Q: What does ML-r2SCAN+rVV10 give for KY8Ti4Cu2Sb18Rh2 (I-42m)?
A: The minimum unscreened ħω_p over polarizations is 0.69 eV.